ML estimates for possibly hypothetical materials (not simulated directly).

the lanthanum molybdenum oxide La₂Mo₄O₁₅ in P1̄, No. 2 was studied in ML-r²SCAN, where its formation energy per atom equals -2.6 eV atom⁻¹.
Within ML-r²SCAN, averaged at 300 K, over all directions, Li₂₅Al₇ZnHgS₂₅ in P1̄, No. 2 is found to have an average hole effective mass of 4 m₀.
Sn₂BP in I4̄2d, No. 122 (carriers: holes) was studied in ML-HSE06 with spin-orbit coupling where it matters, averaged at 300 K, over all directions, where its avg. m_h* at the HSE06 level equals 0.26 m₀.
the yttrium beryllium oxide Y₂BeO₄ in Pnma, No. 62 was studied in ML-HSE06, where its electronic part of the relative permittivity (ε_el) equals 3.3.
The V_Pt[0] defect in Pt₃Y₇ intermetallic in Im3̄m, No. 229 (Pt-rich) was studied in ML-r²SCAN, where its ΔE_f equals 3.5 eV.
Within ML-r²SCAN with HSE06 band edges, the Yb₃Ge₅/ZnO (101̄0) interface (remark: this method failed a lab check) is found to have a φ_Bn of -0.3 eV.
Within an ML model of the study of a defect (r²SCAN, against HSE06's band edges, with one trapped carrier's self-interaction removed), the Na_Zn defect in ZnSe (zinc(II) selenide) in P6₃mc, No. 186 (remark: further charges may be stable) is found to have a defect formation energy E_f (E_F at midgap, most favorable chemical potentials) of 0.4 eV.
Mn₂Co₃Ga intermetallic in Cmmm, No. 65 was studied in ML-r²SCAN, where its estimated energy gap equals 0.0 eV.